Machine-learning estimates, not calculations

Calculations on cubic scandium monoselenide (100) covered by fcc gold (110) with estimated r2SCAN+rVV10 yield an ideal work of separation of 1.81 J m⁻².
Calculations on I4/mmm TaNi2(112) on Fm-3m ScSb(100) with estimated r2SCAN+rVV10 yield an ideal work of separation of 2.44 J m⁻².
With estimated r2SCAN+rVV10, we obtain for tetragonal zinc fluoride (100) covered by tetragonal molybdenum disilicide (110) (remark: this method failed a lab check: work of separation) an ideal work of separation of 0.71 J m⁻².
Calculations on cubic strontium fluoride (110) covered by fcc gold (110) with estimated r2SCAN+rVV10 (remark: this method failed a lab check: work of separation) yield an ideal work of separation of 0.65 J m⁻².
With estimated r2SCAN+rVV10, we obtain for I4/mcm CuAl2(110) on P-6m2 WN(0001) an ideal work of separation of 5.05 J m⁻².
Calculations on Cmcm CrB(021) on Pm-3m MgPd(100) with estimated r2SCAN+rVV10 yield an ideal work of separation of 4.31 J m⁻².
Calculations on tetragonal BaNb₄O₆ (100) covered by bcc tungsten (110) with estimated r2SCAN+rVV10 yield an ideal work of separation of 3.64 J m⁻².
With estimated r2SCAN+rVV10, we obtain for tetragonal zinc fluoride (100) covered by hexagonal tungsten mononitride (0001) (remark: this method failed a lab check: work of separation) an ideal work of separation of 1.79 J m⁻².
With estimated r2SCAN+rVV10, we obtain for CsCl-type PrCd (100) covered by cubic trimolybdenum silicide (100) an ideal work of separation of 3.23 J m⁻².
Calculations on I4/mmm WSi2(001) on P4/mmm MnPd(001) with estimated r2SCAN+rVV10 yield an ideal work of separation of 3.69 J m⁻².
Calculations on cubic YIr₂ (110) covered by rutile iridium oxide (110) with estimated r2SCAN+rVV10 yield an ideal work of separation of 3.54 J m⁻².
With estimated r2SCAN+rVV10, we obtain for α-NdB₃O₆ (101̄) covered by cubic yttrium phosphide (100) (remark: this method failed a lab check: work of separation) an ideal work of separation of 0.69 J m⁻².
With estimated r2SCAN+rVV10, we obtain for rhombohedral aluminum fluoride (011̄2) covered by trigonal MgBe₂N₂ (0001) an ideal work of separation of 0.43 J m⁻².
With estimated r2SCAN+rVV10, we obtain for P63/mmc MnBi(10-10) on Fm-3m TbTe(100) an ideal work of separation of 0.85 J m⁻².
With estimated r2SCAN+rVV10, we obtain for a gallium (010)/zinc metatitanate (0001) stack (remark: this method failed a lab check: a work of adhesion's change between two substrates) an ideal work of separation of 0.96 J m⁻².
With estimated r2SCAN+rVV10, we obtain for zircon-type hafnium silicate (101) covered by tetragonal Ta₄N₅ (100) (remark: this method failed a lab check: work of separation) an ideal work of separation of 1.78 J m⁻².